Predictions of a model fitted to DFT for real and hypothetical materials.

Sr4Mg2Cu3Ge3 (P4/nmm, No. 129) by ML-DFT-r2SCAN → bulk modulus B 42.5 GPa
GaSb/Al0.4375Ga0.5625As0.25Sb0.75 on GaSb(001) by ML-HSE06 with spin–orbit coupling (remark: this method failed a lab check) → conduction band offset Ec(Al0.4375Ga0.5625As0.25Sb0.75) − Ec(GaSb) 0.14 eV
Ta5Mo4Mn (P4/mmm, No. 123) by ML-DFT-r2SCAN → resistivity ρ at 300 K 9.5 micro-ohm cm
amorphous Si43Ba37Ta20 oxide by ML-r²SCAN+rVV10 (remark: a learned potential made the glass) → formation energy -3.17 eV/atom